Formula; Space group; Case; Functional; Result
Eu2Cu3Al; Cm; -; ML-r2SCAN meta-GGA; plasmonic quality factor −ε1/ε2 at 633 nm 0.49
triclinic MgSO4·5H2O; P-1; -; ML-r2SCAN+rVV10; n-type DOS effective mass 0.53 mₑ
trigonal V2In4Fe8CaO24; P-3m1; -; ML-r2SCAN meta-GGA; energy gain of the FM state over the most stable alternative spin configuration -279 meV per magnetic atom
hexagonal Rh3Zn3AlMg3Ca3; P63/mmc; -; ML-r2SCAN meta-GGA; energy width ΔE of the hyperbolic window 0.000 eV
Ba2Rh8P; Amm2; -; ML-r2SCAN meta-GGA; absorptive part of the interband relative permittivity at 0.75 eV 64
orthorhombic Co5Ga2Al2Ti3; Pmn21; -; ML-r2SCAN meta-GGA; absorptive part of the interband relative permittivity at 2 eV 25.1
trigonal UCaNaBr6; P-31c; -; ML-r2SCAN+U; energy offset of the next same-spin conduction band 0.00 eV
monoclinic Zn2La3Ge4; C2/m; -; ML-r2SCAN meta-GGA; absorptive part of the interband relative permittivity at 3 eV 15.7
monoclinic MoK3F7; Cm; (100)-oriented surface; ML-r2SCAN+U; scalar surface stress ½ Tr f (positive if tensile) 0.04 N/m
rhombohedral CaNiGe2O6; R-3; (0001)-oriented surface; ML-r2SCAN+U; position of filled surface states above the valence band edge 0.204 eV
orthorhombic Ag5La2Si3; Ibam; -; ML-r2SCAN meta-GGA; ρλ product along the best axis 18.7 ×10⁻¹⁶ Ω m²
rhombohedral BeGe4H2N6O2; R-3; -; ML-r2SCAN meta-GGA; vibrational free energy F_vib at T = 200 K 115.8 meV per atom